Approximate values from a learned model for materials that may not exist (not simulated directly)

We ran ML-r²SCAN on MgZn(TeO3)2 [C2/c, monoclinic] and found that its hole mass is 2.9 mₑ.

When Mg14FeTiO16 [Pmmm] is calculated with ML-r2SCAN+U, the hole mass is 29 mₑ.

When SrLi2O2 [P-3m1, trigonal] is calculated with ML-r²SCAN, the hole mass is 1.8 mₑ.

When MgZnTe2 [I-42d, tetragonal] is calculated with ML-r2SCAN, averaged at 300 K, over all directions, the average hole effective mass is 0.7 mₑ.